Machine-learning estimates, not calculations

diamond cubic Si (Fd-3m), Ge on Si's site next to interstitial Ni by surrogate HSE06 -> complex binding energy with E_F at the conduction band's bottom -0.07 eV
4H-SiC, Te substituting for Si with Ti substituting for Si as its nearest neighbour by estimated HSE06 -> Fermi-level-dependent binding energy at the valence band's top 0.11 eV